{"compound": "Bi₂Ir₂O₇(100) on CaZn₂As₂(0001)", "method": "ML-r2SCAN+rVV10 with HSE06 band edges", "remark": "this method failed a lab check", "n-type Schottky barrier height [eV]": 0.98}
{"compound": "YZn(100) on Sc₄C₃(100)", "method": "ML-r2SCAN+rVV10 with HSE06 band edges", "remark": "this method failed a lab check", "n-type Schottky barrier height [eV]": 0.61}